Estimates, from a fitted model

# ML-estimated bandgap [eV]
Ba5P4O15 (P-3m1): 7.12
KSbSi₂O₇: 5.31
Sr₀.₇₄Ba₀.₂₆CeO₃: 3.85
SiSO: 5.57
HoTl2Nb2S7: 1.23
Lu₁.₇Sc₀.₃O₃: 5.78
MgO0.96S0.04: 7.26
La₀.₉₅Ce₀.₀₅Br₂.₆₇I₀.₃₃: 4.38
KTlEuSnSe4: 1.58
Zn0.5Mg1.5SO5: 7.10
W₂SrSe₂O₁₁: 3.65
Tl2CdGeS4: 2.27
Ga2Cd3S6: 2.87
ordered MnTe₁.₇₅S₀.₂₅: 0.68
K0.05Cs0.95HgCl3 (Pm-3m): 2.71
Pb₃Er₂P₄S₁₆: 2.40
Ga₂La₂Rb₂O₇: 4.60
Li₂MgSe₂: 3.85
Ca₄Ge₃S₉Cl₂: 2.95
SrSiS₄Hg: 3.23
MgIr₁.₉Ru₀.₁O₆: 0.57
NdCsP₂S₇: 3.08
Rb₁₄Tl₅Cl₁₀: 1.96
Li₅IO₆: 4.16
In₅Mg₄KSe₁₂: 2.14
MnSrSi₂O₆: 5.12
RbAsZnO₄: 4.96
Mg₀.₅Cd₀.₅Ca₃Se₄: 3.13
Hf2Te4Cl2O11: 4.15
SrNb2As2O11: 3.28
CdPr₂S₄: 2.31
K₂Ag₂GeWSe₆: 1.52